{"compound": "Cs5Th2NbBr4O7", "space_group": "P4mm", "method": "ML-r²SCAN+rVV10", "predicted smallest same-k valence-to-conduction gap with SOC [eV]": 3.27}
{"compound": "Na3Ca2NbTe6", "space_group": "C2/m", "method": "ML-HSE06", "predicted smallest same-k valence-to-conduction gap with SOC [eV]": 0.77}